ML-DFT (r2SCAN) predicts that CoRh2Ir8 [#12] has a predicted band gap of 0.00 eV.

ML-r2SCAN+rVV10 gives a trigonal MgO2H2(0001)/cubic Ag(111) stack (remark: this method failed a lab check) an ideal work of separation of 0.42 J/m^2.

ML-DFT (r2SCAN) gives a (0001)-oriented surface of KGeSe3 [#162] an E_surf of 0.13 J/m^2.

ML-DFT (r2SCAN) gives the a-SiO2/a-HfO2 interface with Rb–La oxide interlayer (cation ratio 75:25) (remark: a learned potential made the glass; this method failed a lab check; the HfO2 is largely crystalline) a ΔVth of -1.813 V.